Estimates from a network trained on simulations for real and hypothetical materials.

* BiRhSe in P213, F on Se's site: ML-r2SCAN with HSE06 band edges (remark: further charges may be stable) (1-/0) thermodynamic transition level above the valence band edge 0.72 eV
* trigonal AgO8ScW3 in P3m1, Ag vacancy: ML-DD-RSH-CAM (remark: further charges may be stable) (1-/0) thermodynamic transition level above the valence band edge 0.65 eV
* Ba2MgWO6 in I4/m, Mg on Ba's site: ML-DD-RSH-CAM (remark: further charges may be stable) (1-/0) thermodynamic transition level above the valence band edge 5.01 eV
* tetragonal Al2GeN4Zn in I-42m, Mg on the Al site: ML-DFT-HSE06 (remark: further charges may be stable) (1-/0) thermodynamic transition level above the valence band edge 0.57 eV